ML-HSE06 with spin–orbit coupling gives the Al0.875In0.125As/Al0.6875In0.3125P interface on a (001) GaAs substrate (remark: this method failed a lab check) a VBM of In0.125Al0.875As relative to In0.3125Al0.6875P of 0.40 eV.

ML-HSE06 with spin–orbit coupling predicts that the indium arsenide/Zn0.25Cd0.1875Mg0.5625S interface on a (001) InP substrate (remark: this method failed a lab check) has a VBM of InAs relative to Zn0.25Cd0.1875Mg0.5625S of 1.85 eV.

ML-HSE06 with spin–orbit coupling predicts that the Al0.5In0.5As/Cd0.6875Mg0.3125S0.75Te0.25 interface on a (001) InP0.75Sb0.25 substrate (remark: this method failed a lab check) has a VBM of In0.5Al0.5As relative to Cd0.6875Mg0.3125S0.75Te0.25 of 0.68 eV.

ML-HSE06 with spin–orbit coupling gives the GaSb0.6875As0.3125/In0.1875Al0.8125As0.4375Sb0.5625 interface on a (001) InP substrate (remark: this method failed a lab check) a VBM of GaAs0.3125Sb0.6875 relative to In0.1875Al0.8125As0.4375Sb0.5625 of 0.43 eV.

ML-HSE06 with spin–orbit coupling predicts that the AlP0.875As0.125/Hg0.5Zn0.375Mg0.125S interface on a (001) Al0.5Ga0.5P substrate (remark: this method failed a lab check) has a VBM of AlAs0.125P0.875 relative to Hg0.5Zn0.375Mg0.125S of 0.17 eV.

ML-HSE06 with spin–orbit coupling gives the gallium arsenide/Ga0.625Al0.375P interface on a (001) AlAs0.1875P0.8125 substrate (remark: this method failed a lab check) a VBM of GaAs relative to Al0.375Ga0.625P of 0.84 eV.

ML-HSE06 with spin–orbit coupling gives the Al0.25In0.75As/Al0.1875Ga0.8125As0.75P0.25 interface on a (001) GaSb substrate (remark: this method failed a lab check) a VBM of In0.75Al0.25As relative to Al0.1875Ga0.8125As0.75P0.25 of -0.26 eV.

ML-HSE06 with spin–orbit coupling gives the Zn0.5625Mg0.4375S0.5Se0.5/Ga0.375Al0.625As interface on a (001) InP substrate (remark: this method failed a lab check) a VBM of Zn0.5625Mg0.4375S0.5Se0.5 relative to Al0.625Ga0.375As of -1.26 eV.

ML-HSE06 with spin–orbit coupling gives the Ga0.6875In0.3125As/gallium arsenide interface on a (110) In0.6875Ga0.3125P substrate (remark: this method failed a lab check) a VBM of In0.3125Ga0.6875As relative to GaAs of 0.02 eV.

ML-HSE06 with spin–orbit coupling gives the Al0.75In0.25As/mercury selenide interface on a (110) InP substrate (remark: this method failed a lab check) a VBM of In0.25Al0.75As relative to HgSe of -0.24 eV.

ML-HSE06 with spin–orbit coupling predicts that In0.1875Ga0.8125As0.25Sb0.75/In0.625Ga0.375As on InP(001) (remark: this method failed a lab check) has a VBM of In0.1875Ga0.8125As0.25Sb0.75 relative to In0.625Ga0.375As of 0.68 eV.

ML-HSE06 with spin–orbit coupling gives the Cd0.625Zn0.375Se/cadmium selenide interface on a (001) Si0.4375Ge0.5625 substrate (remark: this method failed a lab check) a VBM of Zn0.375Cd0.625Se relative to CdSe of -0.07 eV.

ML-HSE06 with spin–orbit coupling gives the Cd0.4375Zn0.5625S/Al0.5Ga0.5As0.25Sb0.75 interface on a (001) InP substrate (remark: this method failed a lab check) a VBM of Zn0.5625Cd0.4375S relative to Al0.5Ga0.5As0.25Sb0.75 of -1.72 eV.

ML-HSE06 with spin–orbit coupling predicts that the Ga0.9375Al0.0625Sb/In0.8125Ga0.1875As0.4375Sb0.5625 interface on a (001) GaSb substrate (remark: this method failed a lab check) has a VBM of Al0.0625Ga0.9375Sb relative to In0.8125Ga0.1875As0.4375Sb0.5625 of 0.06 eV.

ML-HSE06 with spin–orbit coupling predicts that the AlSb0.25P0.75/In0.25Al0.75As0.1875P0.8125 interface on a (001) Si0.96875Ge0.03125 substrate (remark: this method failed a lab check) has a VBM of AlP0.75Sb0.25 relative to In0.25Al0.75As0.1875P0.8125 of 0.52 eV.

ML-HSE06 with spin–orbit coupling predicts that the gallium arsenide/GaP0.125As0.875 interface on a (001) Zn0.875Cd0.125Se substrate (remark: this method failed a lab check) has a VBM of GaAs relative to GaAs0.875P0.125 of 0.02 eV.